Machine-learning estimates, not calculations

| Compound | Symmetry | System | Functional | Remark | Result |
|---|---|---|---|---|---|
| AlN | - | iron dopant on an aluminum site next to a bromine dopant on a nitrogen site (Fe_Al–Br_N) | estimated HSE06 | - | binding energy (positive if they attract) (Br_N(+2) + Fe_Al(-1) → Br_N–Fe_Al(+1)) 1.91 eV |
| monoclinic InGaZnO4 | P2/m | sodium dopant on a zinc site next to a manganese dopant on a zinc site (Na_Zn–Mn_Zn), an ordered alloy | surrogate HSE06 | shallow levels aren't counted | transition level above valence band (0/-1) 1.69 eV |
| GaN | - | native gallium interstitial next to a lutetium dopant on a gallium site (Ga_i–Lu_Ga) | ML-estimated HSE06 | - | binding energy (positive if they attract) (Fermi level at the conduction band's bottom) 0.62 eV |
| Si | Fd-3m | Co migration by the vacancy mechanism, diamond-cubic, on Si's site, paired with a vacancy of Si, charge 0 | ML-estimated HSE06 | - | migration barrier 1.19 eV |
| m-HfO2 | - | rhenium dopant on a hafnium site next to an indium dopant on a hafnium site (Re_Hf–In_Hf) | estimated HSE06 | shallow levels aren't counted | transition level above valence band (+2/+1) 2.12 eV |
| α-Al2O3 | R-3c | Fe on Al's site next to P on Al's site | estimated HSE06 | - | binding energy (positive if they attract) (Fe_Al(-1) + P_Al(-4) → Fe_Al–P_Al(-5)) -0.27 eV |
| CdTe | - | beryllium in an interstitial position next to an arsenic dopant on a tellurium site (Be_i–As_Te) | ML-estimated HSE06 | - | binding energy (positive if they attract) (As_Te(-1) + Be_i(+2) → As_Te–Be_i(+1)) 1.13 eV |
| wurtzite BeO | - | lutetium dopant on a beryllium site next to an arsenic dopant on an oxygen site (Lu_Be–As_O) | surrogate HSE06 | - | binding energy (positive if they attract) (between neutral defects) 6.1 eV |
| HfSiO4 | I41/amd | Be on Hf's site next to Be on Si's site | ML-estimated HSE06 | - | binding energy (positive if they attract) (Fermi level at the valence band's top) 0.88 eV |
| monoclinic ZrO2 | - | nickel in an interstitial position next to an antimony dopant on a zirconium site (Ni_i–Sb_Zr) | ML-predicted HSE06 | - | binding energy (positive if they attract) (Sb_Zr(-1) + Ni_i(-2) → Sb_Zr–Ni_i(-3)) 0.24 eV |
| GaAs | - | nitrogen in an interstitial position next to a selenium dopant on an arsenic site (N_i–Se_As) | ML-HSE06 | - | binding energy (positive if they attract) (Se_As(+1) + N_i(0) → Se_As–N_i(+1)) 0.13 eV |
| 4H-SiC | P6_3mc | molybdenum dopant on a carbon site next to a magnesium dopant on a carbon site (Mo_C–Mg_C) | surrogate HSE06 | shallow levels aren't counted | transition level below conduction band (0/-1) 0.71 eV |
| Ge | - | chromium in an interstitial position next to substitutional aluminum (Cr_i–Al_Ge) | ML-HSE06 | - | binding energy (positive if they attract) (Al_Ge(-1) + Cr_i(+1) → Al_Ge–Cr_i(0)) 0.58 eV |
| cubic Y2O3 | Ia-3 | C on Y's site next to Na on Y's site | ML-HSE06 | - | binding energy (positive if they attract) (C_Y(-3) + Na_Y(-2) → C_Y–Na_Y(-5)) -1.13 eV |
| alpha-quartz SiO2 | P3221 | P on O's site next to interstitial Cu | surrogate HSE06 | - | binding energy (positive if they attract) (P_O(+1) + Cu_i(+2) → P_O–Cu_i(+3)) -0.97 eV |
| anatase TiO2 | I4_1/amd | calcium–vacancy pair moving on the titanium sublattice, q = -6 | ML-HSE06 | - | migration barrier 2.18 eV |
| Au | - | silver–vacancy pair moving on the gold sublattice | ML-estimated r²SCAN | - | migration barrier 0.78 eV |
| HfZrO4 | Pc | Ga on Hf's site next to interstitial H, an ordered alloy | surrogate HSE06 | - | binding energy (positive if they attract) (Ga_Hf(-1) + H_i(-1) → Ga_Hf–H_i(-2)) 0.17 eV |
| CuAu-I ordered InGaAs2 | P-4m2 | yttrium dopant on an indium site next to a phosphorus dopant on an indium site (Y_In–P_In), an ordered alloy | ML-estimated HSE06 | - | binding energy (positive if they attract) (between neutral defects) 0.24 eV |
| Cu2O | Pn-3m | interstitial Cl next to interstitial F | ML-predicted HSE06 | shallow levels aren't counted | transition level above valence band (0/-1) 1.36 eV |
| MgO | - | arsenic–vacancy pair moving on the magnesium sublattice, q = +1 | surrogate r²SCAN | - | migration barrier 2.9 eV |
| c-In2O3 | - | indium-on-oxygen antisite defect next to a calcium dopant on an indium site (In_O–Ca_In) | ML-estimated HSE06 | shallow levels aren't counted | transition level above valence band (+4/+2) 1.72 eV |
| zinc-blende BN | F-43m | palladium interstitial migration, q = 0 | ML-predicted r²SCAN | - | migration barrier 1.11 eV |
| InP | - | nickel in an interstitial position next to a magnesium dopant on an indium site (Ni_i–Mg_In) | ML-estimated HSE06 | - | binding energy (positive if they attract) (Fermi level at the valence band's top) 0.91 eV |